| compound | space group | theory | estimated band gap [eV] |
|---|---|---|---|
| KGa3SnP4 (potassium gallium tin phosphide) | P63mc, no. 186 | ML-HSE06 hybrid DFT | 1.27 |
| Rb2Tl3Ag3Se4 (rubidium thallium silver selenide) | C2, no. 5 | ML-HSE06 hybrid DFT | 1.46 |
| K3(CO3)F | R-3c, no. 167 | ML-HSE06 hybrid DFT | 5.84 |
| BaCrS3 (barium chromium sulfide) | Cm, no. 8 | ML-HSE06 hybrid DFT | 0.09 |
| RuZn8Ga7Sb16 | I-4 | ML-HSEsol | 0.06 |
| Hf4Ni2O (hafnium nickel oxide) | Fd-3m, no. 227 | ML-HSE06 hybrid DFT | 0.00 |
| Bi4Sb2Te3 | C2/m | ML-HSE06 with spin-orbit coupling | 0.00 |
| KCaMoF6 (potassium calcium molybdenum fluoride) | P-1, no. 2 | ML-HSE06 hybrid DFT | 4.14 |
| CsRhPaTe3 (cesium rhodium protactinium telluride) | P-4m2, no. 115 | ML-HSE06 hybrid DFT | 0.03 |
| TlLiAmO3 | Cmcm | ML-HSE06 hybrid DFT | 0.96 |
| Sc2In14GeSe25 | Pbca, no. 61 | ML-GW (G₀W₀@HSE06) | 1.49 |
| V2S3O14 | Ibam, no. 72 | ML-DD-r2SCANH with spin-orbit coupling | 3.82 |